Within ML-r2SCAN meta-GGA, the a-HfO2–Sc3Pt interface (remark: a learned potential made the glass) is found to have a work of adhesion Wad for rigid separation of 3.81 J/m².
Within ML-r²SCAN+rVV10, Na2 S3 (space group Cmc21) is found to have a hole effective mass of 2.40 m_0.
Within ML-r2SCAN meta-GGA, a neutral Ge vacancy in Ba2PdGe3 (space group P21/m) (Ge-rich) is found to have a ΔEf of 1.46 eV.
La (001)/MgTiO3 (10−14) was studied in ML-r²SCAN+rVV10 (remark: this method failed a lab check), where its interfacial cleavage energy equals 1.66 J/m².
Within ML-vdW-DF3-opt2, Se2 Sr1 Te8 Y2 (space group P-4m2) is found to have a predicted Eg of 0.00 eV.
Al1 Hf1 Ir2 (space group P4/mmm) was studied in ML-r2SCAN meta-GGA, where its modulus of rigidity (G) equals 105 GPa.
Within ML-r2SCAN meta-GGA, S2 Se1 Tb2 (0 1 1) (space group Immm) (remark: 4f levels left out) is found to have an ionization potential (IP) of 6.18 eV.
Within ML-r²SCAN+D3, amorphous As24Sb14Se32Te30 (remark: a learned potential made the glass) is found to have a form. energy of 0.00 eV atom⁻¹.
Ca4As2Se (space group R-3m) was studied in ML-HSE06 hybrid DFT, where its predicted Eg equals 1.88 eV.
Within ML-r2SCAN meta-GGA, Mn1 N2 Ti1 (space group P4/mmm) is found to have a resistivity ρ at 300 K of 33.4 μΩ·cm.
Within ML-r2SCAN meta-GGA, C1 Co2 Si1 Zr1 (space group Cmcm) is found to have a plasma frequency ωp of 2.75 eV.
Within ML-r2SCAN meta-GGA, the (3-1-21) surface of Mo3Te4 (space group R-3) is found to have a surface formation energy of 0.33 J/m².
Within ML-r2SCAN meta-GGA, As1 Sb1 Se2 W1 (space group P312) is found to have a modulus of rigidity (G) of 17.9 GPa.
Within ML-r²SCAN+rVV10, Cs2 I6 Sr1 Zn1 (1 0 1) (space group I4/m) is found to have a surface formation energy of 0.21 J/m².
GaAs/In0.0625Al0.9375P on GaAs(110) was studied in ML-HSE06 with spin–orbit coupling (remark: this method failed a lab check), where its conduction band offset ΔEc (positive if lower in the first layer) equals -0.14 eV.
the Si0.375Ge0.5625Sn0.0625/AlSb0.75As0.25 interface, strained to InAs (001) was studied in ML-HSE06 with spin–orbit coupling (remark: this method failed a lab check), where its valence band offset ΔEv (positive if lower in the second layer) equals 0.55 eV.
a-As52Ge15Si33 was studied in ML-r²SCAN with HSE06's shift (remark: a learned potential made the glass; this method failed a lab check), where its predicted Tauc gap equals 1.08 eV.
Within ML-r2SCAN meta-GGA, the a-Al2O3–BaMg interface (remark: a learned potential made the glass; this method failed a lab check) is found to have an EWF of 3.26 eV.
Within ML-r2SCAN meta-GGA, amorphous SiO2/HfO2 with a mixed-oxide dipole layer (50% Ga, 50% Ce) (remark: a learned potential made the glass; this method failed a lab check; the HfO2 is largely crystalline) is found to have a threshold voltage shift ΔVth of -0.281 V.
Within ML-r²SCAN+rVV10 with HSE06 band edges, a R-3c RhF3 (01-12)/R-3m Ba3V2O8 (01-12) junction is found to have a valence band offset ΔEv (positive if lower in the substrate) of -0.02 eV.
Within ML-r²SCAN with HSE06 band edges, Mn on Ti's site in TiAs2O7 (space group C2/c) (remark: further charges may be stable) is found to have an ε(0/-) − Ev of 2.87 eV.
Ba2 Ga5 O12 P1 (space group P21/c) was studied in ML-r²SCANh, where its optical permittivity ε_opt equals 3.11.
Within ML-DFT (PBEsol), Cu1 Ir2 Nb6 Pt2 Ta1 (space group R-3m) is found to have a bulk modulus K of 241 GPa.
Within ML-r2SCAN meta-GGA, the (100) surface of BaTi5N6 (space group P4/nmm) is found to have a vacuum work function of 2.48 eV.